Learned estimates of DFT results.

## ZrCr2 on SiGe(001)
ML-r²SCAN with HSE06 band edges results
remark: this method failed a lab check
hole barrier: 0.55 eV

## HfCuCd2 (I4/mmm)
ML-DFT-r2SCAN results
absorption of a small sphere in water (400 to 700 nm): 15.8 μm²/μm³

## Ra7Hf14AgSe31 (Cm)
ML-DFT-r2SCAN results
permittivity at 633 nm (ε2): 2.3

## In18GaAu3F2 (P1)
ML-DFT-r2SCAN results
reflectance (650 nm): 77.6 %

## HfCu10SiGe7 (R-3m)
ML-DFT-r2SCAN results
elastic constant (C44): 31.6 GPa

## Cu4CdCoSn2S8 (C2), at 300 K
ML-DFT-r2SCAN results
lattice thermal conductivity in 100 nm grains: 2.75 W/(m K)

## Ba2VN3 (C2/c)
ML-DFT-r2SCAN results
mean sound speed: 2.82 km/s

## Mg2CdNb2O8 (Cmce)
ML-r²SCAN+U results
vibrational free energy (100 K): 66.9 meV/atom